# Properties predicted by machine learning for known or invented materials

ML-HSE06+SOC run on In0.9375Ga0.0625As/In0.1875Al0.8125As0.5Sb0.5 on InP(001) (remark: this method failed a lab check) finished: electron barrier from the first layer into the second = 1.1 eV
ML-HSE06+SOC run on In0.375Al0.3125Ga0.3125Sb/AlSb on GaSb(001) (remark: this method failed a lab check) finished: electron barrier from the first layer into the second = 0.2 eV
ML-HSE06+SOC run on GaP0.4375As0.5625/AlP heterostructure on In0.9375Al0.0625As(001) (remark: this method failed a lab check) finished: electron barrier from the first layer into the second = 0.0 eV
ML-HSE06+SOC run on Ga0.5625In0.4375As/Al0.25In0.75As heterostructure on InP(001) (remark: this method failed a lab check) finished: electron barrier from the first layer into the second = 0.2 eV
ML-HSE06+SOC run on InAs/AlP0.125Sb0.875 on GaSb(110) (remark: this method failed a lab check) finished: electron barrier from the first layer into the second = 1.4 eV
ML-HSE06+SOC run on Ge0.28125Si0.71875/Si heterostructure on Si0.6875Ge0.3125(001) (remark: this method failed a lab check) finished: electron barrier from the first layer into the second = -0.2 eV
ML-HSE06+SOC run on AlAs0.5P0.25Sb0.25/Al0.375Ga0.625As0.75P0.25 heterostructure on GaAs(001) (remark: this method failed a lab check) finished: electron barrier from the first layer into the second = 0.3 eV
ML-HSE06+SOC run on Ga0.875In0.125Sb/InAs heterostructure on InAs(001) (remark: this method failed a lab check) finished: electron barrier from the first layer into the second = -0.8 eV